The following values are all machine-learning estimates of the named functional's results, rather than calculations or measurements. Some random noise has been added.

Our ML-predicted r2SCAN estimate of the work of adhesion (energy per area to part the interface into relaxed surfaces, leaving the impurity where the energy is lower) for Co(0001) bonded to delafossite-type PtCoO2(01-12) with 7.2 N atoms per square nanometre in between (remark: not checked against measurements) is 1.72 J/m2.
For a system consisting of TiN(001) in contact with Ti-ended Ti2AlC(0001) (211 MAX structure) across an interface containing 13.5 Al atoms per square nanometre (remark: not checked against measurements), the ML-predicted r2SCAN work of separation (relaxed, with the impurity staying on whichever surface gives the lower energy) is about 0.77 J/m².
At the ML-predicted HSE06 level, the defect-pair binding energy (all species neutral, positive for attraction) for a defect pair in monolayer MoTe2 with an adsorbed B atom next to one Co atom in place of a host Te atom is 1.2 eV.
The ML-predicted HSE06 number for the total binding energy (fully separated minus clustered, neutral charge states throughout) of a vacancy with one Se and two B on neighbouring lattice sites in silicon is 4.1 eV.
With the ML-predicted r2SCAN functional, the segregation energy (best interface site versus semiconductor bulk, negative values favour pile-up) for the Co_i defect located at the SiGe3(001)/amorphous Tm0.7Al0.3O0.91N0.39 boundary (remark: an idealized interface; a learned potential made the glass) works out to -1.5 eV.
Within ML-predicted r2SCAN, the segregation energy (negative when the best interface site is more stable than a site inside the semiconductor) for an interface between amorphous Hf0.6Mg0.4O1.6 and Si(001) containing the Mn interstitial (remark: an idealized interface; a learned potential made the glass) comes to about 0.1 eV.
Within the ML-predicted HSE06 approximation, the binding energy (cost of moving the two defects far apart, all species neutral) for an interstitial Ru atom with the Sr-on-Si substitution as its nearest neighbour in silicon takes the value 3.2 eV.
